Estimates, from a fitted model

Each compound, then its ML-estimated stiffness coefficient C33 [gigapascals]
Li<sub>3</sub>Si<sub>2</sub> is 78
Al0.874Mg0.063Zr0.063N0.98O0.02 is 325
NdSnIr<sub>2</sub>B<sub>2</sub> is 280
Mg<sub>0.99</sub>Mn<sub>0.01</sub>O<sub>2</sub>H<sub>2</sub> is 48.8
LiNi<sub>2</sub> is 191
CrGa<sub>2</sub> is 156
SrBrI is 38.2
Gd4Ga3Cu2P3O20 is 185
Ce<sub>5</sub>Sb<sub>3</sub> is 98
SrSe<sub>3</sub>As is 53
Ti<sub>0.92</sub>O<sub>1.08</sub> is 344
Bi<sub>0.98</sub>Sb<sub>0.02</sub> is 39.7
tetragonal La<sub>1.68</sub>Sr<sub>0.32</sub>CuO<sub>4</sub> [I4/mmm] is 253